| Crystal | Symmetry | Case | Functional | Remark | Result |
|---|---|---|---|---|---|
| VCrAsO₆ | P4₂nm | at 300 kelvin | ML-r2SCAN+U | - | lattice contribution to the thermal conductivity with 100 nm grains 13.9 W/m-K |
| Rh₁₉Mo₃Co₂Ti₆Zr₁₂ | P4/mmm | - | ML-DFT-r2SCAN | - | plasma frequency along the direction where it is highest 3.95 eV |
| Sr₂In₂Sb₂Pt₃Au | R3m | - | ML-r2SCAN+rVV10 | - | Im ε_inter at ħω = 0.75 eV 34.2 |
| C10H12Zr2O2 | P-1 | - | ML-r2SCAN+rVV10 | - | energy separation between the two highest valence bands 0.077 eV |
| Y2Pd4AgGa3 | P-4m2 | - | ML-DFT-r2SCAN | - | volume-normalized absorption cross section of a small nanosphere in water (400–700 nm) 27.6 μm²/μm³ |
| Zn₃BeZr₃Sr₂N₈ | I4/mmm | - | ML-DFT-r2SCAN | - | average sound velocity 4.09 km/s |
| Ru₂GeO₇ | P2₁ | - | ML-r2SCAN+rVV10 | - | DOS at EF 0.112 per eV per atom |
| Pd₇Ga₄InCa₂ | P6̄m2 | - | ML-DFT-r2SCAN | - | average sound velocity 2.45 km/s |
| In0.1875Al0.125Ga0.6875As0.5P0.5/Al0.875Ga0.125As on GaP(001) | - | - | ML-HSE06 + SOC | - | predicted bandgap of the second layer 1.57 eV |
| AlY₃Si₂ | Pnma | - | ML-DFT-r2SCAN | - | average volume per atom 23.1 Å³ per atom |
| Ba2Co5Sn4 | Fmmm | - | ML-DFT-r2SCAN | probably metallic, and in good metals electrons carry most of the heat | minimum lattice thermal conductivity 0.566 W/m-K |
| SrGe3S4 | Pm | - | ML-r2SCAN + SOC | - | SOC-corrected r2SCAN band gap 0.92 eV |